CaTe(100)/cubic GaN(110) | ML-r2SCAN+rVV10 with HSE06 band edges | valence band step from GaN to CaTe: 1.46 eV
hexagonal BN(0001)/TiS2(0001) | ML-r2SCAN+rVV10 with HSE06 band edges | valence band step from TiS2 to BN: -0.75 eV
AlSb(110)/TmNiSb(110) | ML-r2SCAN+rVV10 with HSE06 band edges (remark: 4f levels left out) | valence band step from TmNiSb to AlSb: -0.70 eV
Li2PdO2(001)/ZnV2O6(001) | ML-r2SCAN+rVV10 with HSE06 band edges | valence band step from ZnV2O6 to Li2PdO2: 1.45 eV
R3m GeTe(11-20) on F-43m AlSb(110) | ML-r2SCAN+rVV10 with HSE06 band edges | valence band step from AlSb to GeTe: 0.39 eV
Si(100)/NbO2(100) | ML-r2SCAN+rVV10 with HSE06 band edges | valence band step from NbO2 to Si: 0.62 eV
P63/mmc GaS(0001) on P42/mnm MgF2(101), fit 2 | ML-r2SCAN+rVV10 with HSE06 band edges | valence band step from MgF2 to GaS: 4.41 eV
YSF(0001)/TaON(11-1) | ML-r2SCAN+rVV10 with HSE06 band edges | valence band step from TaON to YSF: 0.26 eV
P4/nmm BaZrN2(001) on Cmc21 ZrGeTe4(010) | ML-r2SCAN+rVV10 with HSE06 band edges | valence band step from ZrGeTe4 to BaZrN2: -0.05 eV
cubic PbTiO3(110)/cubic ZnS(110) | ML-r2SCAN+rVV10 with HSE06 band edges | valence band step from ZnS to PbTiO3: -0.95 eV
Y2O3(110)/PbSe(110), lattice match 3 | ML-r2SCAN+rVV10 with HSE06 band edges | valence band step from PbSe to Y2O3: -2.56 eV
LaN(100)/K2Se3(100) | ML-r2SCAN+rVV10 with HSE06 band edges | valence band step from K2Se3 to LaN: 0.82 eV
BaF2(110)/trigonal La2O3(0001) | ML-r2SCAN+rVV10 with HSE06 band edges | valence band step from La2O3 to BaF2: -3.22 eV
CsCl(100)/YNiBi(110) | ML-r2SCAN+rVV10 with HSE06 band edges | valence band step from YNiBi to CsCl: -5.33 eV
cubic C(110)/CuInTe2(001) | ML-r2SCAN+rVV10 with HSE06 band edges | valence band step from CuInTe2 to C: -1.30 eV
Pm-3m CsAu(110) on P4/nmm LiOH(001) | ML-r2SCAN+rVV10 with HSE06 band edges | valence band step from LiOH to CsAu: 3.63 eV
Mg2Si(111)/Ag2MoO4(110) | ML-r2SCAN+rVV10 with HSE06 band edges | valence band step from Ag2MoO4 to Mg2Si: 1.90 eV
P4/nmm BiOBr(001) on C2/m Al2O3(100) | ML-r2SCAN+rVV10 with HSE06 band edges | valence band step from Al2O3 to BiOBr: -0.06 eV
Ta2O5(100)/AgCoO2(0001) | ML-r2SCAN+rVV10 with HSE06 band edges | valence band step from AgCoO2 to Ta2O5: -3.17 eV
ZnTe(100)/Ge(100) | ML-r2SCAN+rVV10 with HSE06 band edges | valence band step from Ge to ZnTe: -0.85 eV
BeS(110)/Cu2CdSnTe4(001) | ML-r2SCAN+rVV10 with HSE06 band edges | valence band step from Cu2CdSnTe4 to BeS: -2.58 eV
La2O2Se(01-11)/GaAs(100), lattice match 2 | ML-r2SCAN+rVV10 with HSE06 band edges | valence band step from GaAs to La2O2Se: -1.61 eV
P-4m2 HgCdTe2(001) [zincblende (100)] on Cmc21 Cs2S3(010) | ML-r2SCAN+rVV10 with HSE06 band edges | valence band step from Cs2S3 to HgCdTe2: 0.13 eV
RbCaF3(100)/cubic SrZrO3(110) | ML-r2SCAN+rVV10 with HSE06 band edges | valence band step from SrZrO3 to RbCaF3: -3.29 eV